Surrogate-model predictions

rock-salt MgO, complex of an interstitial Cr atom and As on the O sublattice at nearest-neighbour separation by ML-estimated HSE06 -> fixed-charge binding energy (q = +1) 2.04 eV
wurtzite GaN (P63mc), complex of an extra Ni atom between lattice sites and an extra Be atom between lattice sites at nearest-neighbour separation by surrogate HSE06 -> binding energy for E_F pinned at mid-gap 0 eV
4H-SiC, La_C-Cr_i complex by surrogate HSE06 (remark: shallow levels aren't counted) -> ε(+1/0) above the valence band maximum 2.12 eV
HfO2 (Pca21), Au migration by the interstitial mechanism, polar orthorhombic, charge +1 by ML-HSE06 -> migration barrier 1.25 eV
hexagonal La2O3, Sr_La substitutional defect and one Ti atom in place of a host La atom on neighbouring sites by surrogate HSE06 (remark: shallow levels aren't counted) -> transition level above valence band (0/-1) 3.97 eV
c-BN, C on N's site next to Ta on B's site by ML-HSE06 (remark: shallow levels aren't counted) -> 0/-1 ionization level above the VBM 5.05 eV
baddeleyite (ZrO2), substitutional hafnium on the zirconium sublattice paired with sodium at a zirconium site by ML-estimated HSE06 (remark: shallow levels aren't counted) -> transition level for +1/-1 relative to the VBM 0.71 eV
cubic diamond (C), substitutional B on the C site directly beside Si occupying one C site by surrogate HSE06 (remark: shallow levels aren't counted) -> transition level below conduction band (0/-1) 3.64 eV